# Machine-learning estimates

According to ML-r2SCAN with HSE06's shift, amorphous Zn–Se–S (12 at.% Zn, 69 at.% Se and 19 at.% S) (remark: a learned potential made the glass; this method failed a lab check) has an estimated Tauc gap of 1.46 eV.
According to ML-DFT-r2SCAN, LaAlSe2 in #6 has an E_f of -1.62 eV/atom.
At the ML-DFT-r2SCAN level, Ti3Pt5 in #72 shows a shear modulus μ of 74 GPa.
According to ML-r2SCAN+rVV10 with HSE06 band edges, cubic NaBr(110) covered by hexagonal K3P(10-10), coincidence cell 2 has a valence band offset of the film with respect to the substrate of 4.13 eV.
At the ML-r2SCAN+rVV10 level, Be7ZnSn2Te10 in #36 (remark: without LO-TO splitting) shows a highest-frequency Γ mode without LO–TO splitting of 534 1/cm.
According to ML-DFT-r2SCAN, the (10-10) surface plane of Na2BeGeAs2 in #156 has a surface energy γ of 0.62 J/m^2.
At the ML-r2SCAN+rVV10 with HSE06 band edges level, hexagonal Zn(0001) on top of triclinic HfZrO4(101) [baddeleyite (-101)] (remark: this method failed a lab check) shows a ΦBn of 1.48 eV.
According to ML-DFT-r2SCAN, the (02-21) surface plane of Na3(CO3)Cl in #167 has a surface energy γ of 0.41 J/m^2.
At the ML-DFT-r2SCAN level, a dilute solid solution of copper in gold (Au) shows a heat of solution ΔH_sol from the pure element of 0.02 eV.
At the ML-DFT-r2SCAN level, the Au2Bi–diamond(111) interface shows an interface energy per unit area of 3.76 J/m^2.
At the ML-r2SCAN+U level, the (001) surface plane of Sr2MoO4 in #61 (from the bulk band edges) shows an E_vac − E_VBM of 2.32 eV.
According to ML-r2SCAN+rVV10, Sc2Se5 in #87 has an electron effective mass m* of 0.31 m_0.